Machine-learning estimates, not calculations

We ran ML-estimated r2SCAN+rVV10 on rhombohedral LiCoO2(10-14) on top of cubic Si(100) and found that its work of separation is 1.99 J/m².
We ran ML-estimated r2SCAN+rVV10 on P6/mmm NdGa2(10-11) on P-3m1 Co2AlSi2(0001) and found that its work of separation is 2.47 J/m².
We ran ML-estimated r2SCAN+rVV10 on ScGe$_{2}$(021)/ZrN(100) and found that its work of separation is 1.85 J/m².
When MgGeN$_{2}$(100)/ZnSiO$_{3}$(110) is calculated with ML-estimated r2SCAN+rVV10, the work of separation is 1.62 J/m².
We ran ML-estimated r2SCAN+rVV10 on Mg(0001) on LaScO3(001) (orthorhombic perovskite structure) (remark: this method failed a lab check: a work of adhesion's change between two substrates) and found that its work of separation is 1.05 J/m².
We ran ML-estimated r2SCAN+rVV10 on Fm-3m RbF(100) on Fm-3m Na2Se(111) and found that its work of separation is 0.42 J/m².
When P4/mmm TiAl(001) on Pnma Nb2C(100) is calculated with ML-estimated r2SCAN+rVV10, the work of separation is 4.12 J/m².
We ran ML-estimated r2SCAN+rVV10 on SrSn(001)/LiC(112) (remark: this method failed a lab check: work of separation) and found that its work of separation is 0.67 J/m².
We ran ML-estimated r2SCAN+rVV10 on I4/mcm Mo5Ge3(110) on P41212 SiO2(100) (remark: this method failed a lab check: work of separation) and found that its work of separation is 2.61 J/m².
When LaCuO$_{3}$(10$\bar{1}$4)/LiO(0001) is calculated with ML-estimated r2SCAN+rVV10 (remark: this method failed a lab check: work of separation), the work of separation is 1.13 J/m².
When the interface between Pd(001) and V$_{2}$O$_{5}$(001) is calculated with ML-estimated r2SCAN+rVV10 (remark: this method failed a lab check: a work of adhesion's change between two substrates), the work of separation is 0.98 J/m².
We ran ML-estimated r2SCAN+rVV10 on Ti(0001) on Co-ended CoSi(111) (FeSi structure) (remark: this method has passed no lab check, and failed one on pairs that react) and found that its work of separation is 4.57 J/m².